Estimates only: a machine-learned model predicted what each named method would give, and no value below is a calculation or measurement. Some random noise has been added.

Property: binding energy (neutral pair relative to its separate neutral parts, positive if bound); system: one Sc atom in an interstitial position as a nearest neighbour of an interstitial Mo atom in zinc-blende CdTe; surrogate HSE06 value: 1.3 eV.
The pair binding energy (neutral charge states, negative if unbound) obtained with surrogate HSE06 for the 1NN complex of As substituting for S with an adsorbed B atom in monolayer WS2 is about 2.5 eV.
For the defect binding energy (pair and separate parts all uncharged, positive means bound) for one N atom in an interstitial position directly beside Au occupying one Cu site in Cu2O (Pn-3m), the surrogate HSE06 value is about 0.3 eV.
Question: For P at a site normally held by Se adjacent to the Nb_i defect in bulk 2H-WSe2 (remark: all defects neutral), what is the defect-defect binding energy in surrogate HSE06? Answer: 2.21 eV.
For the 1NN complex of the Sb_Ga substitutional defect with Cr at an interstitial site in InGaAs2 (P-4m2), we find the surrogate HSE06 pair binding energy (neutral charge states, negative if unbound) to be about 0.8 eV.
The surrogate HSE06 result for the defect-defect binding energy of the nearest-neighbour configuration of Sb at a site normally held by In and the Pt_i defect in zinc-blende InP (remark: all defects neutral) is 1.2 eV.
The surrogate HSE06 value of the defect-pair binding energy (all species neutral, positive for attraction) for interstitial Nb as a nearest neighbour of interstitial Fe in InP (F-43m) is about 1.78 eV.
The surrogate HSE06 number for the binding energy (energy released when two neutral defects form a neutral pair) of substitutional Si on the O site paired with the Na interstitial at nearest-neighbour distance in HfO2 (Pca21) is about 2.5 eV.
The short answer is that the surrogate HSE06 binding energy (neutral pair relative to its separate neutral parts, positive if bound) for Cd on the Zn sublattice adjacent to a single Cl interstitial in ZnS (F-43m) is about 0.8 eV.
For substitutional Ga on the Hf site immediately neighbouring a single Re atom replacing Hf in HfSiO4 (remark: all defects neutral), the binding energy at the surrogate HSE06 level of theory is about 2.23 eV.
The surrogate HSE06 neutral-pair binding energy (positive when the pair is more stable than its separate neutral parts) for one Zr atom in an interstitial position directly beside Ag at an interstitial site in HfO2 (P21/c) is 0.1 eV.
For a single Li atom replacing Zr in the first coordination shell of the Y-on-Zr substitution in ZrO2 (P21/c), the pair binding energy (energy of the isolated neutral defects minus that of the neutral pair) expected from surrogate HSE06 is -0.9 eV.
The table lists the surrogate HSE06 binding energy (separated minus paired, all defects neutral) for an interstitial Cl atom adjacent to Ni at a site normally held by Ga in GaP as 1.2 eV.
